ML-r2SCAN meta-GGA gives BaZr2Bi2 (Pmm2) a net spin moment of 0.00 Bohr magnetons per atom.
ML-HSE06 + spin-orbit coupling predicts that the junction between InxGa1−xAs (x = 0.125) and In0.1875Ga0.8125P0.6875Sb0.3125 grown on InP(001) has a predicted band gap Eg of the second layer of 1.0 eV.
ML-r2SCAN meta-GGA predicts that CaZrP2 (R-3m) has a wavelength of the dip in R(λ) of 442 nm.
ML-r²SCAN+rVV10 gives PrTbTe2 (R-3m) a longitudinal wave velocity of 3.7 km/s.